These calculated values have been blurred a little, so none is exact

Compound & Symmetry & System & Functional & Binding energy (positive if they attract) (Fermi level at mid-gap) [eV] \\
\hline
wurtzite ZnO & P63mc & F on O's site next to a vacancy of Zn & approximate HSE06 & 1.33 \\